A fitted model's guesses for materials that may not exist (not first-principles results)

Sc2Hf3N4 (space group P-3m1) by ML-r²SCAN → Debye temperature 532 K
PbSnS2 (space group R3m), for T = 300 K by ML-r2SCAN+rVV10 → lattice thermal conductivity (c) 0.9 W/(m K)
Ra2AlGeN (space group P2_1/m) by ML-r2SCAN+rVV10 → predicted least direct gap 0.5 eV
Sr5Hf8Fe2SbPd4 (space group Cm) by ML-r²SCAN → elastic constant (C12) 43 GPa
BeCdSn2As4 (space group I-4) by ML-r²SCAN → hole mass (in the ab plane) 0.31 m_e
Sc3Ge2Bi2 (space group C2/m) by ML-r2SCAN+rVV10 → elastic constant (C11) 115 GPa
TiNi6Sn (space group P4/mmm) by ML-r²SCAN → volume 12 Å³/atom
SiBO2N (space group Ima2) by ML-r²SCAN → vibrational free energy (100 K) 124 meV/atom
N3Ni7Si6 (space group P-62m) by ML-r²SCAN → density 5.9 g/cm³
InAl2As3 (space group Cc) by ML-r2SCAN + SOC → r2SCAN gap with the coupling 1.6 eV
C7H7NO3As (space group P-1) by ML-r2SCAN+rVV10 → predicted gap slope with log volume 1.3 eV
LiGa6N4 (space group P-3m1) by ML-r²SCAN → states at Fermi level 0.10 per eV per atom